formula	space group	system	theory	remark	result
InGaAs (In content 6.25%)/ZnSe heterostructure grown on GaAs(001)	-	-	ML-HSE06+SOC	this method failed a lab check	valence band step from ZnSe to In0.0625Ga0.9375As 0.93 eV
Mg3La2N4	P21/m	(0110) surface plane	ML-r2SCAN meta-GGA	-	γ_surf 0.98 J m⁻²
AuAg3SeS	I213	Ag-site Sr	ML-r2SCAN with HSE06 band edges	further charges may be stable	(0/+) defect level above the top of the valence band 0.98 eV
amorphous Zn65Ga18In17 oxide	-	-	ML-r2SCAN+rVV10	a learned potential made the glass	Young's modulus 96 GPa
1L h-BN contacted by TaC(100)	-	-	ML-r2SCAN+rVV10 with HSE06 band edges	this method failed a lab check	Schottky barrier to the conduction band 2.00 eV
NbZr7As4Se8	Cm	-	ML-HSE06 hybrid DFT	-	estimated energy gap 0.00 eV
cubic Ca(110) deposited on monoclinic LaTaO4(100)	-	-	ML-r2SCAN+rVV10	this method failed a lab check	ideal work of separation (W_sep) 1.51 J m⁻²
Sn4Nb3	R-3m	-	ML-r2SCAN meta-GGA	-	intrinsic resistivity at 300 K 59 μΩ cm
BeNi3Ge16	R-3m	-	ML-r2SCAN meta-GGA	-	intrinsic resistivity at 300 K 34.8 μΩ cm
SnGa8Cd15Ag8S32	P1	-	ML-r2SCANh	-	optical permittivity ε_opt 5.63
tetragonal MgF2(100) deposited on zircon-type ZrSiO4(110)	-	-	ML-r2SCAN+rVV10	this method failed a lab check	ideal work of separation (W_sep) 1.69 J m⁻²
KCoC2O6	R-3	-	ML-HSE06 hybrid DFT	-	optical permittivity ε_opt 2.98